Estimates, from a fitted model

Each compound, then its ML-estimated shear modulus [GPa]
Si3La4 is 28.9
Ce₀.₀₆La₀.₉₄ is 13.9
MnGaCu2 is 42.7
SiTi₆PbC₄ is 118
TiAu₂C₂ is 56
Y0.9Ca0.1Ni is 26.6
Ga₀.₉₈₆₆Ta₀.₃₉₄₇V₀.₀₉₈₇Nb₀.₅Cr₀.₀₂O₄ is 74
CsCuF₃ is 16.4